1. monoclinic BaI₂O₆ [Cc]: ML-r2SCAN+rVV10 hole effective mass mh* 4.8 m_0
2. GaN–La₀.₇Mg₀.₃O₀.₉₈N₀.₂₅ interface: ML-r2SCAN with hybrid band edges (remark: a learned potential made the glass; this method failed a lab check) conduction band offset (CBO, barrier for electrons) 0.83 eV
3. Ba4MnTaO8 [Cmmm]: ML-r2SCAN+U bulk modulus B 108 GPa
4. monoclinic BeCa₃Cd₉O₁₆Zn₃ [P2₁]: ML-r2SCAN+U ΔEf -1.78 eV/atom